# Approximate values from a learned model for real and hypothetical materials (not simulated directly)

Calculations on amorphous Nb0.7Ge0.3O2.35 on Ge7Sn with ML-r2SCAN with hybrid band edges (remark: a learned potential made the glass; this method failed a lab check) yield an electron barrier height of 1.6 eV.